A fitted model's guesses for materials that may not exist (not simulated directly)

ML-r2SCAN predicts that AgPd4Se8 (F-43m) has a plasma frequency of 2.32 eV.
ML-r2SCAN predicts that Rh3PtGe2 (Pm) has a plasma frequency of 3.40 eV.